Surrogate-model predictions

- wurtzite AlN (P63mc), single Al vacancy and substitutional Cl on the N site on neighbouring sites: estimated HSE06 (remark: shallow levels aren't counted) transition level above valence band (+2/+1) 0.84 eV
- 4H-SiC (P63mc), nearest-neighbor pair of a Na atom at an interstitial site and a P_Si substitution: ML-predicted HSE06 (remark: shallow levels aren't counted) (+2/0) level measured from the valence band maximum 2.74 eV